- LiBe₂GaTe₄ in I-4, no. 82: ML-r2SCANh estimated band gap 2.24 eV
- CaMgBe₄P₄ in Pna2₁, no. 33: ML-r2SCAN+rVV10 shear modulus 59 GPa